Surrogate-model predictions

surrogate r2SCAN+rVV10 run on trigonal Te(10-10) on top of monoclinic Ga4GeO8(001) finished: work of separation = 0.37 J/m²
surrogate r2SCAN+rVV10 run on cubic SiGe(110) on top of M'-GdTaO4(001) finished: work of separation = 1 J/m²